Machine-learning estimates, not calculations

ML-estimated r²SCAN+rVV10 predicts that Fm-3m Au(100) on top of P2_1/m HfTe3(001) has a work of separation of 1.2 J/m². ML-estimated r²SCAN+rVV10 gives P6_422 TaSi2(10-10) on top of I4/mmm HfH2(112) a work of separation of 3.59 J/m². ML-estimated r²SCAN+rVV10 predicts that Ru(0001) bonded to C(0001) (graphite type) (remark: this method failed its lab check) has a work of separation of 0.78 J/m². ML-estimated r²SCAN+rVV10 predicts that Fm-3m Co2FeAl(110) on top of I-42d CaGeN2(001) (remark: this method failed a lab check: work of separation) has a work of separation of 2.6 J/m².